These calculated values have been blurred a little, so none is exact

Calculations on a complex of Cd replacing a Ga atom and Li substituting for Ga in wurtzite GaN with approximate HSE06 (remark: the host may rearrange around Cd_Ga–Li_Ga(0)) yield a binding energy (positive if they attract) (Cd_Ga(0) + Li_Ga(0) → Cd_Ga–Li_Ga(0)) of 1.02 eV.

Calculations on a vacancy left by a missing Si atom adjacent to the Ge-on-Si substitution in diamond cubic Si with approximate HSE06 (remark: the host may rearrange around Ge_Si–v_Si(-2); the host may rearrange around v_Si(-2)) yield a binding energy (positive if they attract) (Ge_Si(0) + v_Si(-2) → Ge_Si–v_Si(-2)) of 0.11 eV.

Calculations on Ga on the Hf sublattice and the O vacancy on neighbouring sites in HfZrO4 [Pc] (an ordered alloy) with approximate HSE06 yield a binding energy (positive if they attract) (Ga_Hf(-1) + v_O(-1) → Ga_Hf–v_O(-2)) of 1.44 eV.

With approximate HSE06, we obtain for zirconium substituting for aluminum paired with a vacancy on the nitrogen site in wurtzite AlN a transition level below conduction band (-1/-2) of 1.45 eV.

Calculations on the 1NN complex of a single Ta atom replacing Zr with a single Mg atom replacing Zr in monoclinic ZrO2 with approximate HSE06 yield a transition level above valence band (-1/-2) of 4.59 eV.

Calculations on C in interstitial configuration [-2] in monoclinic HfO2 with approximate r2SCAN yield a migration barrier (within the (1 0 0) plane) of 1.48 eV.

With approximate HSE06, we obtain for one Hf atom in place of a host Si atom as a nearest neighbour of an interstitial O atom in α-quartz SiO2 a binding energy (positive if they attract) (Hf_Si(0) + O_i(-2) → Hf_Si–O_i(-2)) of 0.73 eV.

Calculations on a single H interstitial directly beside a vacant O site in theta-Al2O3 with approximate HSE06 (remark: the atom fills the vacancy) yield a depth of the +1/-1 level below the CBM of 1.46 eV.

With approximate HSE06, we obtain for an extra, interstitial H atom paired with an extra, interstitial N atom in 4H-SiC [P63mc] (remark: N_i can rearrange into a lower defect) an energy released by the reaction H_i(+1) + N_i(0) → H_i–N_i(+1) of 1.85 eV.

Calculations on Ge on the La sublattice as a nearest neighbour of the V_La defect in hexagonal La2O3 [P-3m1] with approximate HSE06 (remark: the host may rearrange around Ge_La–v_La(0); Ge_La–v_La can rearrange into a lower defect) yield a ε(0/-2) referenced to the valence band edge of 1.4 eV.